Machine-learning estimates, not calculations

crystal	method	remark	work of interfacial separation [J/m^2]
YCo5(0001)/InP(111)B	ML-estimated r²SCAN+rVV10	this method failed a lab check: work of separation	2.98
TbZn(100)/NbGe2(0001)	ML-estimated r²SCAN+rVV10	-	3.24
Fd-3m PrMg2(110) on Fd-3m LuRh2(100)	ML-estimated r²SCAN+rVV10	-	3.37
FePd(101)/Pt(111)	ML-estimated r²SCAN+rVV10	-	4.2
K2Pt(111)/RuTe2(111)	ML-estimated r²SCAN+rVV10	-	1.1
Pt2Si(101)/Ti5Si4(100)	ML-estimated r²SCAN+rVV10	-	3.66
PtSi(011)/IrGe(101)	ML-estimated r²SCAN+rVV10	-	2.76
Hf2Te(001)/Cu(100)	ML-estimated r²SCAN+rVV10	-	1.85